ML-r²SCAN predicts that GaPd$_{2}$Pr$_{5}$ (P$\bar{1}$) has a resistivity–mean free path product (ρλ) of 31.0 ×10⁻¹⁶ Ω m².

ML-r²SCAN predicts that AsNTi$_{2}$ (Cmcm) has a resistivity–mean free path product (ρλ) of 23.4 ×10⁻¹⁶ Ω m².